Note: every value here is a machine-learned estimate of the named method's result; none was calculated or measured. Some random noise has been added.

What does estimated r2SCAN+rVV10 give for the separation energy per unit area (after relaxation, impurity kept on the side that minimizes the energy) of Nb(110) on S-ended Ti2SC(0001) (211 MAX structure) with an amount of S equivalent to 2/3 ML where the two meet (remark: this method has passed no lab check, and failed one on pairs that react)? 0.5 J/m².
Applied to the Au(001)-on-zircon-type HfSiO4(100) interface carrying an amount of B equivalent to 0.78 ML (remark: not checked against measurements), estimated r2SCAN gives the relaxed separation work as about 0.8 J/m².
For a system consisting of the Sb(0001)/K2NiF4-type Sr2TiO4(001) boundary decorated with 4.2 atoms of C per square nanometre (remark: this method failed a lab check: a work of adhesion's change between two substrates), the estimated r2SCAN+rVV10 relaxed separation work (lower of the values for leaving the impurity on the film or on the substrate) is 0.41 J/m².
Method: estimated r2SCAN+rVV10; property: work of separation; structure: CuAu(101) bonded to Hf-ended aluminium diboride-type HfB2(0001) with 5.2 atoms of Al per square nanometre in between (remark: this method has passed no lab check, and failed one on pairs that react); value: 3.5 J/m2.
The estimated r2SCAN relaxed separation work (lower of the values for leaving the impurity on the film or on the substrate) for the interface between Os(0001) and Ga2O3(100) (β-gallia structure) containing 9.5 N atoms per square nanometre (remark: not checked against measurements) is about 0.2 J/m2.
The predicted work of separation after relaxation for a layer of Al(001) on a substrate of TiSi2(111) (C54 structure) with H at a coverage of 1/3 ML sandwiched between them (remark: not checked against measurements), using estimated r2SCAN, is about 1.49 J/m2.
Within estimated r2SCAN, the relaxed separation energy per unit area for Ba(110) bonded to Zr-ended aluminium diboride-type ZrB2(0001) with a sheet density of 3.8e14 Cl atoms per cm² in between (remark: not checked against measurements) comes to about 1.1 J/m2.
Question: For a layer of Au(111) on a substrate of lithium niobate-type LiTaO3(10-10) with 12.8 atoms of C per square nanometre sandwiched between them (remark: this method failed a lab check: a work of adhesion's change between two substrates), what is the work of separation after relaxation in estimated r2SCAN+rVV10? Answer: about 0.4 J/m².
Checked the estimated r2SCAN+rVV10 work of adhesion (energy per area to part the interface into relaxed surfaces, leaving the impurity where the energy is lower) for the Au(111)/rock salt-type VC(001) stack with Ti at an areal density of 4.7 nm^-2 between the layers (remark: this method has passed no lab check, and failed one on pairs that react) and got 2.6 J/m².
The estimated r2SCAN data give the relaxed work of separation (cost per unit area of detaching the film, with the impurity on the more favourable face) for the interface between Cu(001) and SnO(001) (litharge structure) containing Ti at a dose of 1.0e15 cm^-2 (remark: not checked against measurements) as about 1.69 J/m².
With estimated r2SCAN, the interfacial work of separation (both surfaces relaxed, impurity retained by the one that binds it more strongly) for the Bi(0001)/Ta-ended 211 MAX-type Ta2AlC(0001) interface after the addition of 4.9 N atoms per square nanometre (remark: not checked against measurements) is 0.8 J/m2.
Question: For the Ni(111)-on-bismite-type Bi2O3(-101) interface carrying 3.3e14 B atoms per square centimetre (remark: not checked against measurements), what is the relaxed separation energy per unit area in estimated r2SCAN? Answer: 2.02 J/m2.
The estimated r2SCAN data give the film-substrate work of separation (including relaxation, with the impurity remaining on the surface where it is more stable) for the Bi(0001)/rhombohedral oxyfluoride-type YOF(0001) junction incorporating F at a coverage of 1.57 ML (remark: not checked against measurements) as 0.4 J/m².
With exchange and correlation described by estimated r2SCAN+rVV10, the relaxed work of adhesion for Cr(110) deposited over F at 9.1 atoms per nm² on β-silicon nitride-type Si3N4(10-10) (remark: this method failed its lab check) is 0.98 J/m2.
